At the ML-r²SCAN+U level, InTiF<sub>5</sub> in Immm shows a shear modulus μ of 15 GPa.
At the ML-DFT (r2SCAN) level, Zr<sub>5</sub>Al<sub>5</sub>Zn<sub>2</sub>Fe<sub>3</sub>Rh<sub>5</sub> in P-3m1 shows a shear modulus μ of 61 GPa.
At the ML-r²SCAN+rVV10 level, HgGaAsSe in R3m shows a shear modulus μ of 26 GPa.
According to ML-DFT (r2SCAN), Zn<sub>15</sub>PtO<sub>16</sub> in Cm has a shear modulus μ of 38 GPa.